To the reader: each result here is what a machine-learned model estimates the named functional would give, not a calculation or measurement. Some random noise has been added.

For the relaxed adhesion energy (work per area to split the interface, minimized over which surface keeps the impurity) of Rh(111) deposited over 7.2 carbon atoms per square nanometre on WO<sub>3</sub>(010) (remark: not checked against measurements), surrogate r2SCAN yields 0.4 J/m².
The short answer is that the surrogate r2SCAN bulk-to-interface transfer energy (dopant energy at the best interface site minus that in the semiconductor) for the TiCu/Si(001) interface with tin on a host lattice site (remark: an idealized interface) is -0.6 eV.
For a pair made of an In-for-Si substitution and a Cr interstitial defect (In_Si–Crᵢ) in zinc-blende SiGe (F4̄3m, ordered alloy), we find the surrogate HSE06 pair binding energy for neutral pair from neutral constituents (> 0 is attractive) to be 1.2 eV.
Checked the surrogate HSE06 binding energy of the added interstitial for the complex formed when a single niobium interstitial joins the vacancy-dopant cluster Bi2V in α-Ge (remark: all defects neutral) and got 2.0 eV.
Result for an interface between Cu (fcc) and Si(001) containing an interstitial molybdenum atom (remark: an idealized interface), surrogate r2SCAN level, segregation energy per dopant atom: -1.6 eV.
In the surrogate HSE06 description of the Ru–Cr complex (Ru_i–Cr_i) in zinc-blende Si0.5Ge0.5 (F-43m, ordered alloy phase), the Eb for neutral pair from neutral constituents (positive = bound) is about 1.4 eV.
